Estimated by a model fitted to DFT

At the ML-DFT-HSE06 level, Y on Mo's site next to a vacancy of Mo in 2H-MoS2 (space group P63/mmc) shows an E_bind (> 0 is attractive) for Fermi energy at the valence band edge of 1.59 eV. At the ML-estimated DFT-HSE06 level, a tin–titanium defect pair (Sn_In–Ti_In) in indium monophosphide shows an E_bind (> 0 is attractive) for neutral defects of -0.01 eV. According to surrogate DFT-HSE06, a defect pair of phosphorus at a substitutional site and vanadium at an interstitial site in cubic diamond (carbon) has an E_bind (> 0 is attractive) for P_C^• + vanadium_i^•• -> (P_C–vanadium_i)^••• of -1.71 eV. At the ML-predicted DFT-HSE06 level, a beryllium–iron defect pair (Be_Al–Fe_Al) in alpha-aluminum(III) oxide (space group No. 167) (remark: shallow levels aren't counted) shows an E(+1/+2) - E_VBM of 0.39 eV. At the estimated DFT-HSE06 level, vanadium diffusing interstitially in hafnium(IV) oxide (space group No. 29) (polar orthorhombic, 3+ charge state) shows a migration barrier of 2.68 eV. At the ML-estimated DFT-HSE06 level, Be on Si's site next to S on C's site in 3C-SiC (space group F-43m) shows an E_bind (> 0 is attractive) for neutral defects of 5.94 eV. At the estimated DFT-HSE06 level, an arsenic–lithium defect pair (As_Si–Li_i) in low quartz (silicon(IV) oxide) shows an E_bind (> 0 is attractive) for As_Si′ + Li_i^• -> (As_Si–Li_i)^× of 1.79 eV. According to estimated DFT-HSE06, As on N's site next to Ge on Al's site in wurtzite AlN (space group P63mc) (remark: shallow levels aren't counted) has an E(−1/+1) - E_VBM of 4.53 eV. According to ML-DFT-HSE06, S on N's site next to interstitial Be in wurtzite GaN (space group P63mc) has an E_bind (> 0 is attractive) for Fermi energy at the conduction band edge of -0.38 eV. According to ML-estimated DFT-HSE06, an aluminum–chromium defect pair (Al_Zr–Cr_i) in monoclinic zirconium(IV) oxide (space group No. 14) (remark: shallow levels aren't counted) has an E(−2/−1) - E_VBM of 5.1 eV.